# Surrogate-model predictions for possibly hypothetical materials (not first-principles results)

Compound; Method; Electron barrier [eV]
CuAu(101) on BaF2(111) (fluorite structure); ML-r²SCAN+rVV10 with HSE06 band edges; 3.85